ML-HSE06 with spin–orbit coupling gives the ZnSe<sub>1−x</sub>Te<sub>x</sub> (x = 0.0625)/In<sub>0.4375</sub>Al<sub>0.125</sub>Ga<sub>0.4375</sub>P heterojunction grown on GaAs(001) (remark: this method failed a lab check) a band offset CBM(In<sub>0.4375</sub>Al<sub>0.125</sub>Ga<sub>0.4375</sub>P) − CBM(ZnSe<sub>0.9375</sub>Te<sub>0.0625</sub>) of 0.18 eV. ML-DD-r²SCANH predicts that ThTi<sub>4</sub>Zn<sub>4</sub>O<sub>14</sub> (P2<sub>1</sub>/c) has an estimated E<sub>gap</sub> of 4.88 eV. ML-r²SCAN+rVV10 gives KCaZnBr5 (C2/c) an electron band mass of 0.41 m_e. ML-r2SCAN gives Rb<sub>2</sub>PdH<sub>2</sub> (P-3m1) (remark: without LO-TO splitting) a highest phonon wavenumber at q = 0 (without LO–TO splitting) of 1814 cm^-1. ML-r2SCAN gives Ti<sub>3</sub>Nb<sub>2</sub>Fe<sub>2</sub> (C2/m) an estimated E<sub>gap</sub> of 0.00 eV. ML-r²SCAN0 predicts that CsHf<sub>6</sub>O<sub>11</sub>N (C2/c) has an electronic dielectric constant of 3.20. ML-r2SCAN gives La<sub>6</sub>Co<sub>2</sub>Ag (Immm) a bare plasma frequency ω<sub>pl</sub> of 1.84 eV. ML-r²SCAN+rVV10 with HSE06 band edges gives Pmn21 WTe2(001) on Fm-3m Rb2S(111) (remark: this method failed a lab check) a Φ<sub>Bn</sub> of 2.43 eV. ML-r²SCAN+rVV10 with HSE06 band edges predicts that orthorhombic Ag<sub>3</sub>Sn(100) on hexagonal WS<sub>2</sub>(0001) (remark: this method failed a lab check) has a Φ<sub>Bn</sub> of 0.49 eV. ML-r²SCAN+rVV10 predicts that Cs2Pb2USe6 (C2/m) (at 300 K) has an isotopically pure lattice thermal conductivity of 0.72 W/(m K). ML-r2SCAN predicts that Sc<sub>7</sub>NbCu<sub>8</sub>O<sub>32</sub> (C2) has an estimated E<sub>gap</sub> of 0.49 eV. ML-r²SCAN+rVV10 with HSE06 band edges gives tetragonal CuAl<sub>2</sub>(101) on cubic Mg<sub>2</sub>GeO<sub>4</sub>(111) (remark: this method failed a lab check) a Φ<sub>Bn</sub> of 0.92 eV.